This document contains no calculations or measurements, only machine-learned estimates of what each named method would give. Some random noise has been added.

Within the estimated r2SCAN approximation, the interface segregation energy (referenced to the dopant inside the semiconductor, negative if the best interface site attracts it) for interstitial Ru at the interface of ZrSi2 (C49) on Ge(111) (remark: an idealized interface) takes the value -2.3 eV.
In the estimated HSE06 description of a single Pd adatom as a nearest neighbour of N substituting for Se in monolayer WSe2 (remark: all defects neutral), the pairwise binding energy is 2.1 eV.
System: Cu(001) deposited over O at a coverage of 3/4 ML on ruthenium diboride-type RuB2(110) (remark: this method has passed no lab check, and failed one on pairs that react); functional: estimated r2SCAN+rVV10; work of adhesion (energy per area to part the interface into relaxed surfaces, leaving the impurity where the energy is lower): 1.6 J/m2.
Our estimated r2SCAN estimate of the work of separation for an overlayer of Cu(111) on Ta-ended TaN(0001) (tungsten carbide structure) with 1.2e15 atoms/cm² of Mg at the buried interface (remark: not checked against measurements) is 2.6 J/m².
Entry for Ga(010) on SiC(11-20) (4H structure) with 12.1 atoms of P per square nanometre trapped beneath the film (remark: not checked against measurements): estimated r2SCAN work of separation (relaxed separated slabs minus the joined interface, per unit area, with the impurity on its preferred side) = 0.56 J/m².
When the 1NN complex of an extra Ru atom between lattice sites with H substituting for Ge in SiGe (F-43m) (remark: all defects neutral) is treated with estimated HSE06, the defect-defect binding energy is 3.6 eV.
The estimated HSE06 result for the pair binding energy (energy of the isolated neutral defects minus that of the neutral pair) of a complex of an extra Mn atom between lattice sites and the Ru_i defect at nearest-neighbour separation in fluorite CeO2 is 1.1 eV.
Property: binding energy (cost of moving the two defects far apart, all species neutral); system: Pt at an interstitial site and the N_O substitutional defect on neighbouring sites in α-Al2O3; estimated HSE06 value: about 6.1 eV.
If estimated r2SCAN is used for an extra Na atom between lattice sites at the interface that Si(111) forms with La (fcc) (remark: an idealized interface), the resulting segregation energy is -0.5 eV.
The table lists the estimated r2SCAN relaxed adhesion energy (work per area to split the interface, minimized over which surface keeps the impurity) for Pt(111) in contact with Ni2B(101) (CuAl2 structure) across an interface containing H impurities at 7.3e14 cm⁻² (remark: not checked against measurements) as about 2.8 J/m².
Going by estimated HSE06, the pair binding energy for a single N interstitial as a nearest neighbour of La substituting for Ce in fluorite CeO2 (remark: all defects neutral) should be 1.3 eV.
Our estimated HSE06 estimate of the defect-pair binding energy for the H_i defect directly beside one C atom in place of a host O atom in ZnO (P63mc) (remark: all defects neutral) is 2.6 eV.
Estimated r2SCAN+rVV10 puts the work of separation (relaxed separated slabs minus the joined interface, per unit area, with the impurity on its preferred side) for the Ga(010)/WSi-ended W5Si3(110) (W5Si3 structure) interface with O at 4.0 atoms per nm² (remark: this method has passed no lab check, and failed one on pairs that react) at 2.5 J/m2.
With exchange and correlation described by estimated r2SCAN, the segregation energy per dopant atom for the As_Si substitutional defect at the junction of V3Pd and Si(110) (remark: an idealized interface) is about -1.03 eV.
The table lists the estimated r2SCAN best-site segregation energy for S at an interstitial site at the interface that Ge(110) forms with Nb3Ge (remark: an idealized interface) as about -1.84 eV.
Estimated r2SCAN | Sn(100) on Pd2Si(11-21) (Fe2P structure) with 3.8e14 F atoms per square centimetre between them (remark: not checked against measurements) | relaxed work of adhesion | 0.8 J/m2
